Approximate values: calculated results with some random noise added.

The approximate HSE data give the pairing energy (positive if bound) for neutral defects for the germanium-silicon pair (Ge_Si–Si_C) in 4H-silicon carbide (P63mc) (remark: Ge_Si–Si_C(0) can rearrange into a lower defect) as about -0.6 eV.
For reference, the approximate HSE pairing energy (positive if bound) for neutral defects for the magnesium-yttrium pair (Mg_Hf–Y_Hf) in polar orthorhombic hafnia (Pca21) (remark: the host may rearrange around Mg_Hf(0)) is 0.65 eV.
Approximate HSE pairing energy (positive if bound) for neutral defects for O on P's site next to Zn on In's site in zinc-blende InP (F-43m): about 1.65 eV.
Next is the hydrogen-hydrogen pair (H_i–H_i) in bixbyite indium(III) oxide, where approximate HSE puts the pairing energy (positive if bound) for neutral defects at -0.53 eV.
The approximate HSE functional places the pairing energy (positive if bound) for neutral defects for the arsenic-titanium pair (As_Si–Ti_Si) in 4H-silicon carbide at about 0.90 eV.
When the carbon-silicon pair (C_As–Si_B) in cubic boron arsenide is treated with approximate HSE, the pairing energy (positive if bound) for neutral defects is about 3.04 eV.
This section concerns the vacancy-vacancy pair (Vac_Cu–Vac_O) in cuprite (copper(I) oxide) (remark: the host may rearrange around v_Cu(0)), whose pairing energy (positive if bound) for neutral defects in approximate HSE is about 0.06 eV.
For the hydrogen-hydrogen pair (H_i–H_i) in ferroelectric orthorhombic hafnia, the pairing energy (positive if bound) for neutral defects at the approximate HSE level of theory is 3.03 eV.
The entry for Hf on Ga's site next to Hf on Ga's site in β-Ga2O3 (C2/m) records the approximate HSE pairing energy (positive if bound) for neutral defects as -0.3 eV.
In this work, the pairing energy (positive if bound) for neutral defects for the vacancy-hydrogen pair (Vac_N–H_i) in h-boron nitride (P63/mmc) at the approximate HSE level is about 4.18 eV.
At the approximate HSE level, the pairing energy (positive if bound) for neutral defects for the indium-tin pair (In_Si–Sn_Si) in diamond cubic silicon is -0.06 eV.
